Surrogate-model predictions

{"compound": "zinc blende SeZn", "space_group": "#216", "system": "diffusion of interstitial Bi, singly positive", "method": "surrogate hybrid DFT (HSE06)", "migration barrier [eV]": 0.99}
{"compound": "cuprite Cu2O", "space_group": "#224", "system": "diffusion of interstitial C, doubly positive", "method": "ML-hybrid DFT (HSE06)", "migration barrier [eV]": 1.17}
{"compound": "corundum Al2O3", "space_group": "#167", "system": "diffusion of interstitial Ge, doubly negative", "method": "surrogate DFT (r2SCAN)", "migration barrier [eV]": 1.71}
{"compound": "CaF2", "space_group": "Fm-3m", "system": "Ge migration by the interstitial mechanism, fluorite-type, charge 0", "method": "ML-predicted DFT (r2SCAN)", "migration barrier [eV]": 0.9}
{"compound": "bixbyite O3Sc2", "space_group": "#206", "system": "diffusion of interstitial Se, doubly positive", "method": "estimated DFT (r2SCAN)", "migration barrier [eV]": 1.54}
{"compound": "wurtzite AlN", "space_group": "#186", "system": "diffusion of interstitial Mn, triply positive", "method": "surrogate DFT (r2SCAN)", "migration barrier [eV]": 2.22}
{"compound": "bixbyite In2O3", "space_group": "#206", "system": "diffusion of O-site Te via O vacancies, doubly positive", "method": "ML-predicted DFT (r2SCAN)", "migration barrier [eV]": 2.67}
{"compound": "ZrO2", "space_group": "P42/nmc", "system": "Co migration by the interstitial mechanism, tetragonal, charge 0", "method": "ML-hybrid DFT (HSE06)", "migration barrier [eV]": 1.56}
{"compound": "wurtzite BeO", "space_group": "#186", "system": "diffusion of interstitial Cr, net charge 0", "method": "ML-estimated hybrid DFT (HSE06)", "migration barrier [eV]": 1.18}
{"compound": "zinc blende TeZn", "space_group": "#216", "system": "diffusion of interstitial Ta, doubly positive", "method": "estimated DFT (r2SCAN)", "migration barrier [eV]": 1.49}
{"compound": "4H-CSi", "space_group": "#186", "system": "diffusion of C-site O via C vacancies, doubly negative", "method": "estimated DFT (r2SCAN)", "migration barrier [eV]": 3.9}
{"compound": "zinc blende AsGa", "space_group": "#216", "system": "diffusion of interstitial S, doubly negative", "method": "ML-DFT (r2SCAN)", "migration barrier [eV]": 1.1}